Properties predicted by machine learning for possibly hypothetical materials (not first-principles results).

tetragonal Mn₆W₅Hg₂ in I4/mmm, (107) facet / ML-r2SCAN / surface energy 1.96 J/m²
monoclinic Pa₂VS₆ in C2/m, (001) facet / ML-r2SCAN / surface energy 0.26 J/m²
monoclinic BaBe₂Ca₂Ge₂N₆ in C2/m, (111̄) facet / ML-r2SCAN / surface energy 1.01 J/m²
PaSe in Pnma, (100) surface / ML-r2SCAN / surface energy 1.02 J/m²